These calculated values have been blurred a little, so none is exact

crystal & system & method & remark & binding energy (positive if they attract) (Fermi level at mid-gap) [eV] \\
\hline
α-Al2O3 & first-neighbour pair formed by the Zn_Al substitutional defect and a single Cu interstitial & approximate HSE06 & Zn_Al–Cu_i can rearrange into a lower defect & 0.61 \\